- YCuGa<sub>4</sub> in Cmcm: ML-r2SCAN highest plasma frequency 5.3 eV
- ordered Mg<sub>0.0625</sub>Zn<sub>0.9375</sub> in P6<sub>3</sub>/mmc: ML-r2SCAN+rVV10 volume 15 Å³ per atom
- NaCaAlF<sub>6</sub>·H<sub>2</sub>O in P2<sub>1</sub>/c: ML-r2SCAN electron density of states mass 0.6 m_e
- Co<sub>2</sub>SiAg<sub>4</sub>SnSe<sub>4</sub>S<sub>4</sub> in C2/m: ML-r2SCAN electron Frohlich coupling 0.7